Surrogate-model predictions

MgB2 (0001) (P6/mmm) on TiO2 (101) (P42/mnm) / estimated r2SCAN+rVV10 (remark: this method failed a lab check: work of separation) / ideal work of separation (W_sep) 2.3 J/m^2
ZrTe2 (0001) (P-3m1) on LiZnP (110) (F-43m) / estimated r2SCAN+rVV10 (remark: this method failed a lab check: work of separation) / ideal work of separation (W_sep) 0.4 J/m^2